Values estimated by a neural network for real and hypothetical materials (not calculations)

WIr3 on O-terminated diamond(111) / ML-r2SCAN with HSE06 band edges (remark: this method failed a lab check) / n-type barrier height 3.65 eV
Nb3Te4 on InGaP2(110) / ML-r2SCAN with HSE06 band edges (remark: this method failed a lab check) / n-type barrier height 0.93 eV
PdSb on GaN(0001) / ML-r2SCAN with HSE06 band edges (remark: this method failed a lab check) / n-type barrier height 0.87 eV
NbRh contact on O-terminated diamond(111) / ML-r2SCAN with HSE06 band edges (remark: this method failed a lab check) / n-type barrier height 3.58 eV
Ir2Si contact on ZnO(000-1) / ML-r2SCAN with HSE06 band edges (remark: this method failed a lab check) / n-type barrier height 0.11 eV
VSn2 contact on c-BN(110) / ML-r2SCAN with HSE06 band edges (remark: this method failed a lab check) / n-type barrier height 2.59 eV
CrSi on Si(001), with segregated Sr / ML-r2SCAN with HSE06 band edges (remark: this method failed a lab check) / n-type barrier height 0.35 eV
RhO2 contact on InGaAs2(001) / ML-r2SCAN with HSE06 band edges (remark: this method failed a lab check) / n-type barrier height 0.29 eV